Estimated by a model fitted to DFT

rhodium monotelluride (10-10) [P6₃/mmc]/strontium zinc oxide (001) [Pnma] stack
functional: ML-predicted r2SCAN+rVV10
remark: this method failed a lab check: work of separation
work of separation: 0.75 J/m²

Nb-ended Nb₂AlC(0001)/strontium(001) interface
functional: ML-predicted r2SCAN+rVV10
remark: this method has passed no lab check, and failed one on pairs that react
work of separation: 1.9 J/m²

platinum(100) [Fm-3m]/Ba₂ZnO₃(001) [C2/c] stack
functional: ML-predicted r2SCAN+rVV10
remark: this method failed a lab check: work of separation
work of separation: 1.49 J/m²

LaCd(110) [Pm-3m]/VNi₃(101) [I4/mmm] stack
functional: ML-predicted r2SCAN+rVV10
work of separation: 3.52 J/m²

titanium monosilicide (210) [Pnma]/red lead (100) [Pbam] stack
functional: ML-predicted r2SCAN+rVV10
remark: this method failed a lab check: work of separation
work of separation: 2.69 J/m²

aluminum diboride (10-11) [P6/mmm]/niobium diarsenide (20-1) [C2/m] stack
functional: ML-predicted r2SCAN+rVV10
work of separation: 1.97 J/m²

Pnma ThS2(001) on Fm-3m SrF2(111)
functional: ML-predicted r2SCAN+rVV10
work of separation: 0.89 J/m²

SrCaGe(001) [Pnma]/manganese telluride (10-12) [P6₃/mmc] stack
functional: ML-predicted r2SCAN+rVV10
work of separation: 1.16 J/m²

lead iodide (0001) [P6₃mc]/beryllium telluride (110) [F-43m] stack
functional: ML-predicted r2SCAN+rVV10
work of separation: 0.15 J/m²

Pmmn Cu3Al(021) on P63/mmc Ti2AlC(0001)
functional: ML-predicted r2SCAN+rVV10
work of separation: 4.11 J/m²

P63/mmc Tc(10-11) on P-421m BaS3(101)
functional: ML-predicted r2SCAN+rVV10
remark: this method failed a lab check: work of separation
work of separation: 3.17 J/m²

Cu₆Sn₅(001) [C2/c]/TaVO₅(100) [Pnma] stack
functional: ML-predicted r2SCAN+rVV10
remark: this method failed a lab check: work of separation
work of separation: 0.55 J/m²